film of CoSi on GaP(001) | ML-DFT (r2SCAN) | interface energy 1.81 J/m^2
BrHO3 (Cm, no. 8) | ML-hybrid DFT (HSE06) | estimated bandgap 5.43 eV
junction between SrZr0.75Sn0.25O3 and Ba0.5Pb0.5TiO3 (substrate: PrScO3(001)) | an ML model of a dielectric-dependent hybrid+SOC (remark: this method failed a lab check) | VBO (SrZr0.75Sn0.25O3 relative to Ba0.5Pb0.5TiO3) -1.44 eV
C12H18FNO3 (P21, no. 4) | ML-r²SCAN+rVV10 | valence-band hole effective mass 13.0 m_e
CuAl2PSe2 (I-4m2), (114) surface | ML-DFT (r2SCAN) | ionization energy 5.24 eV
Ba2Fe (C2/m, no. 12) | ML-DFT (r2SCAN) | plasma frequency 1.50 eV
Zr11FeO24 (P1) | ML-HSE06, on the structure from r²SCAN+U | clamped-ion dielectric permittivity ε(∞) 4.95
Cmc21 BaMgF4(010) on R-3m KSmS2(10-14) | ML-r²SCAN+rVV10 (remark: this method failed a lab check) | separation work 0.57 J/m^2
RaUSi2O8 (Cmcm) | ML-DFT (r2SCAN) | electron effective mass m* 34 m_e
Tl in the Cu matrix (T = 450 K) | ML-DFT (r2SCAN) | Gibbs energy of GB segregation -0.76 eV
PtSr on amorphous SiO2 | ML-DFT (r2SCAN) (remark: a learned potential made the glass; this method failed a lab check) | effective metal work function 2.94 eV
Au6SSe3Tl2 (P-4m2, no. 115) | ML-DFT (r2SCAN) (remark: without LO-TO splitting) | highest optical phonon frequency at Γ 308 cm-1
crystalline Hf3MoC4 on amorphous HfO2 | ML-DFT (r2SCAN) (remark: a learned potential made the glass) | rigid work of separation 2.03 J/m^2
Nb4Pd3Ta4V (P4/nmm, no. 129), (102) surface | ML-DFT (r2SCAN) | surface energy σ 2.39 J/m^2
amorphous Co80Nb12Ba8 | ML-DFT (r2SCAN) (remark: a learned potential made the glass) | density ρ 7.95 g/cm³
CuSTeY (P21/c, no. 14), Cu antisite on the Y site (Cu(Y)), in the growth that favours it most | ML-r²SCAN with HSE06 band edges (remark: further charges may be stable) | midgap formation energy 1.14 eV
Hg2MgS3 (Cmc21, no. 36), substitutional Cu impurity at the Mg site (Cu(Mg)) | ML-hybrid DFT (HSE06) (remark: further charges may be stable) | ε(+/0) − Ev 0.17 eV
Ru4Sc5Y (P4/mmm, no. 123) | ML-DFT (r2SCAN) | enthalpy of formation -0.50 eV per atom
CsFe3O10V2 (R3, no. 146) | ML-hybrid DFT (HSE06) | clamped-ion dielectric permittivity ε(∞) 4.23
Au3Cd6Rh5Zn4Zr4 (P-42m, no. 111) | ML-DFT (r2SCAN) | incompressibility 131 GPa
film of ZrSi on ZnO(000-1) | ML-r²SCAN with HSE06 band edges (remark: this method failed a lab check) | Schottky barrier Φn 0.13 eV
BGa2Ni2 (P4/mmm, no. 123), (110) surface | ML-RPBE | energy of oxygen adsorption with the revised Perdew–Burke–Ernzerhof (RPBE) functional -0.03 eV
CsPb3Rb2Se12V3 (P21/c, no. 14) | ML-r²SCAN+rVV10 | estimated bandgap 1.47 eV
junction between InGaAs (In fraction 0.375) and In0.125Al0.625Ga0.25As0.5Sb0.5 (substrate: Zn0.125Cd0.875Se(001)) | ML-HSE06+SOC (remark: this method failed a lab check) | CBO (In0.125Al0.625Ga0.25As0.5Sb0.5 relative to In0.375Ga0.625As) 1.01 eV